{"compound": "Cu2 Pd1 Pt1", "space_group": "Fm-3m", "system": "(210) surface plane", "method": "ML-RPBE", "adsorption energy of OH by RPBE [eV]": 0.36}
{"compound": "Au2 Cu5 Pt3 Rh5 Ta2 Ti3", "space_group": "C2", "system": "(20-3) surface plane", "method": "ML-r2SCAN", "adsorption energy of O by r2SCAN [eV]": -1.45}
{"compound": "Al1 Co2 Y1 Zr1", "space_group": "Imm2", "system": "(141) surface plane", "method": "ML-RPBE", "adsorption energy of S by RPBE [eV]": -2.85}
{"compound": "Pt1 Zr3", "space_group": "Pm-3n", "system": "(100) surface plane", "method": "ML-r2SCAN", "adsorption energy of CO by r2SCAN [eV]": -3.23}
{"compound": "La1 Pd9 Zn3", "space_group": "C2/m", "system": "(021) surface plane", "method": "ML-RPBE", "adsorption energy of O by RPBE [eV]": 0.35}
{"compound": "Ni1 Si1 Zn2", "space_group": "F-43m", "system": "(110) surface plane", "method": "ML-RPBE", "adsorption energy of O by RPBE [eV]": -0.08}
{"compound": "Fe9 Ge1 Ru2 Ta1 Zr3", "space_group": "I4/mmm", "system": "(114) surface plane", "method": "an ML model of the study of adsorption in HSE06 (starting from r2SCAN's structures)", "adsorption energy of CH3 by HSE06 [eV]": -0.10}
{"compound": "Bi4 Ca3", "space_group": "Cmcm", "system": "(100) surface plane", "method": "ML-RPBE", "adsorption energy of N by RPBE [eV]": 0.68}
{"compound": "ScNi4Cd", "space_group": "F-43m", "system": "(100) surface", "method": "ML-RPBE", "adsorption energy of H by RPBE [eV]": -0.57}
{"compound": "La6 Sn1 Te5", "space_group": "P-3m1", "system": "(01-14) surface plane", "method": "ML-RPBE", "adsorption energy of OH by RPBE [eV]": -1.39}
{"compound": "BaLaAs2Pd2", "space_group": "Pmmm", "system": "(100) surface", "method": "an ML model of the study of adsorption in HSE06+D4 (starting from r2SCAN's structures)", "adsorption energy of CO by HSE06+D4 [eV]": -1.38}
{"compound": "Ca1 Te12 W4", "space_group": "Im-3", "system": "(100) surface plane", "method": "ML-r2SCAN", "adsorption energy of O by r2SCAN [eV]": 0.51}
{"compound": "Ce4 Si3", "space_group": "I-43d", "system": "(310) surface plane", "method": "an ML model of the study of adsorption in HSE06+D4 (starting from r2SCAN's structures)", "adsorption energy of HCOO by HSE06+D4 [eV]": -3.84}
{"compound": "Al1 Au1 Ca1", "space_group": "P4/nmm", "system": "(111) surface plane", "method": "ML-RPBE", "adsorption energy of OH by RPBE [eV]": -1.61}
{"compound": "MgPt2", "space_group": "I41/amd", "system": "(001) surface", "method": "an ML model of the study of adsorption in HSE06+D4 (starting from r2SCAN's structures)", "adsorption energy of O by HSE06+D4 [eV]": 1.17}
{"compound": "HfTi3Sn4", "space_group": "Cmmm", "system": "(201) surface", "method": "ML-r2SCAN", "adsorption energy of CO by r2SCAN [eV]": -1.99}
{"compound": "Ca3LaIn2Pt4", "space_group": "Pmm2", "system": "(102) surface", "method": "ML-RPBE", "adsorption energy of H by RPBE [eV]": -0.35}
{"compound": "Ge2 O9 Sr6 Te1", "space_group": "Fm-3m", "system": "(331) surface plane", "method": "an ML model of the study of adsorption in HSE06+D4 (starting from r2SCAN's structures)", "adsorption energy of H by HSE06+D4 [eV]": -1.48}
{"compound": "Al1 Pd4 Pt5", "space_group": "P-1", "system": "(100) surface plane", "method": "an ML model of the study of adsorption in HSE06+D4 (starting from r2SCAN's structures)", "adsorption energy of H by HSE06+D4 [eV]": -0.81}
{"compound": "Li7 S16 W12", "space_group": "P1", "system": "(110) surface plane", "method": "ML-RPBE", "adsorption energy of C by RPBE [eV]": 3.24}
{"compound": "Sc3 Te1 Zr1", "space_group": "P4/nmm", "system": "(001) surface plane", "method": "ML-RPBE", "adsorption energy of H by RPBE [eV]": -0.50}
{"compound": "Co2 Ni3 Sb1", "space_group": "P63/m", "system": "(10-14) surface plane", "method": "ML-BEEF-vdW, on RPBE's structures", "adsorption energy of O by BEEF-vdW [eV]": -0.05}
{"compound": "Cu2 Se2 Si1 Te2 Zn1", "space_group": "C2", "system": "(100) surface plane", "method": "an ML model of the study of adsorption in HSE06 (starting from r2SCAN's structures)", "adsorption energy of H by HSE06 [eV]": 1.04}
{"compound": "Au23 Ir3 Mg2 Rh1 Ti3", "space_group": "P4mm", "system": "(117) surface plane", "method": "ML-BEEF-vdW, on RPBE's structures", "adsorption energy of H by BEEF-vdW [eV]": -0.26}
{"compound": "BaBiGaO4", "space_group": "P212121", "system": "(100) surface", "method": "an ML model of the study of adsorption in HSE06 (starting from r2SCAN's structures)", "adsorption energy of CO by HSE06 [eV]": -0.33}
{"compound": "ordered Ca0.5Sr0.5TiO3", "space_group": "I4mm", "system": "(100) surface plane", "method": "ML-RPBE", "adsorption energy of OH by RPBE [eV]": 1.00}
{"compound": "Ir1 Mn2 Te6", "space_group": "P-31m", "system": "(0001) surface plane", "method": "ML-RPBE", "adsorption energy of N by RPBE [eV]": 2.03}
{"compound": "Fe1 Ni6 Zn3", "space_group": "P21/m", "system": "(112) surface plane", "method": "ML-RPBE", "adsorption energy of OH by RPBE [eV]": -0.16}
{"compound": "Ag6 Ca2 In1", "space_group": "P-3m1", "system": "(01-11) surface plane", "method": "an ML model of the study of adsorption in HSE06+D4 (starting from r2SCAN's structures)", "adsorption energy of COOH by HSE06+D4 [eV]": -1.49}
{"compound": "Cd2 Cs2 O3", "space_group": "P21/c", "system": "(100) surface plane", "method": "an ML model of the study of adsorption in HSE06 (starting from r2SCAN's structures)", "adsorption energy of F by HSE06 [eV]": 0.36}
{"compound": "As1 Pd1", "space_group": "P63/mmc", "system": "(10-10) surface plane", "method": "ML-RPBE", "adsorption energy of H by RPBE [eV]": 0.14}
{"compound": "As1 In31 O48", "space_group": "R3", "system": "(10-10) surface plane", "method": "ML-r2SCAN", "adsorption energy of NH3 by r2SCAN [eV]": -1.35}